Rough figures, taken from calculations and perturbed at random

With approximate DFT-HSE06, we obtain for a defect pair of a niobium atom occupying a hafnium lattice site and a magnesium atom occupying a hafnium lattice site in monoclinic HfO2 a binding energy (Mg_Hf (q = -2) + Nb_Hf (q = +1) → (Mg_Hf-Nb_Hf) (q = -1), > 0 is attractive) of 1.15 eV. With approximate DFT-HSE06, we obtain for a defect pair of a tin atom occupying an indium lattice site and a molybdenum atom occupying an indium lattice site in cubic In2O3 a binding energy (Fermi energy at mid-gap, > 0 is attractive) of -1.12 eV. Calculations on a defect pair of the silicon vacancy and a boron atom occupying a carbon lattice site in beta-SiC with approximate DFT-HSE06 (remark: B_C–v_Si(-1) can rearrange into a lower defect; v_Si can rearrange into a lower defect) yield a binding energy (B_C (q = -1) + V_Si (q = 0) → (B_C-V_Si) (q = -1), > 0 is attractive) of 1.65 eV. Calculations on a defect pair of a magnesium atom occupying an aluminum lattice site and a hafnium atom occupying an aluminum lattice site in alpha-Al2O3 with approximate DFT-HSE06 yield a binding energy (Fermi energy at the valence band edge, > 0 is attractive) of -0.28 eV.